amorphous Sb48Al35Ti17 oxide / ML-r²SCAN (remark: a learned potential made the glass) / estimated gap with tail states 2.86 eV